Machine-learning estimates, not calculations

Compound & Symmetry & Case & Functional & Result \\
\hline
orthorhombic Si2N2O & Cmc2_1, no. 36 & O_N–Ti_Si center & ML-estimated hybrid DFT (HSE06) & binding energy of the complex (isolated defects minus complex) for O_N^• + Ti_Si′ ⇌ (O_N–Ti_Si)^× 1.96 eV \\
Ge & - & complex of substitutional vanadium and Cu in an interstitial position & estimated hybrid DFT (HSE06) & binding energy of the complex (isolated defects minus complex) for E_F at the CBM 0.76 eV \\